However they are worded, all statements below give machine-learned estimates of the named method's results, not calculations or measurements. Some random noise has been added.

The value we adopt for the ML-estimated HSE06 cumulative binding energy of the BiSe3V cluster in diamond cubic Si (Fd-3m) (remark: all defects neutral) is about 9.9 eV.
For Hf on Si's site next to N on Si's site in diamond cubic Si (Fd-3m), ML-estimated HSE06 gives the association energy (positive if bound) for neutral defects as about 1.9 eV.
ML-estimated HSE06 puts the binding energy (positive if they attract) (between neutral defects) for the aluminum-antimony pair (Al(Si)–Sb(Si)) in Si at about 1.3 eV.
Here the interstitial binding energy (relative to the existing neutral cluster and a distant neutral interstitial, positive if bound) for the complex formed when aluminum at an interstitial site joins the vacancy-centred Sn2V cluster in elemental silicon is given by ML-estimated HSE06 as 4.0 eV.
Property: binding energy (positive if they attract) (between neutral defects); system: the Ru_Si–Zr_Si center in zinc blende SiGe (ordered alloy); ML-estimated HSE06 value: 0.6 eV.
Based on ML-estimated HSE06, the trapping energy (energy released when the neutral cluster binds one more neutral interstitial) for a vacancy decorated with one Sb on adjacent substitutional sites in diamond-cubic Ge (Fd-3m) with an extra niobium atom between lattice sites attached is estimated at 2.9 eV.
